At the ML-DFT-r2SCAN level, rhombohedral lutetium carbodiimide (Lu$_2$(CN$_2$)$_3$) (R32, no. 155) shows an electron band mass of 1.66 m0.